# ML estimates for known or invented materials

Calculations on a Li dopant on a Mg site (LiMg) in NiMg₆O₈ in Fm3̄m with an ML model of the study of a defect (r2SCAN, against HSE06's band edges, with one trapped carrier's self-interaction removed) (remark: further charges may be stable) yield a formation energy of the defect with the Fermi level at mid-gap, under growth conditions that favour it of 1.22 eV.
With ML-r²SCAN, we obtain for Cr₄ReHf in F4̄3m a shear modulus μ of 71 GPa.
Calculations on Zr migration by the vacancy mechanism in Y9Zr4Ru3O24 in Pbcn (charge: 2, path: the easiest) with ML-r2SCAN+rVV10 on a learned potential's paths yield an activation energy for migration of 2.73 eV.
Calculations on Ni₂InO₇ in P2₁/m with ML-HSE yield an estimated band-gap energy of 0.82 eV.